Within ML-r2SCAN meta-GGA, InCuAcO<sub>4</sub> (P2<sub>1</sub>2<sub>1</sub>2<sub>1</sub>) is found to have an estimated energy band gap of 1.2 eV.
Within ML-r2SCAN meta-GGA, TiZr<sub>2</sub>Si<sub>2</sub> (P4/mbm) is found to have an estimated energy band gap of 0.0 eV.